Surrogate-model predictions

* monoclinic HfO2 (space group P21/c), Mg_Hf substitutional defect directly beside one Fe atom in an interstitial position: ML-HSE06 association energy for Mg_Hf(-2) + Fe_i(0) → Mg_Hf–Fe_i(-2) 0.58 eV
* 4H-SiC (space group P63mc), Mg on Si's site next to Y on C's site: ML-HSE06 binding energy (positive if they attract) (Mg_Si(-2) + Y_C(+1) → Mg_Si–Y_C(-1)) 2.31 eV
* silicon, O_Si substitutional defect adjacent to substitutional Ge on the Si site: surrogate HSE06 fixed-charge binding energy (q = +2) 0.25 eV
* wurtzite GaN, nearest-neighbor pair of a gallium atom at an interstitial site and iron replacing a gallium atom: surrogate HSE06 binding energy for all-neutral constituents 2.39 eV
* monoclinic ZrO2, S_O-V_O pair: estimated HSE06 fixed-charge binding energy (q = +8) -1.49 eV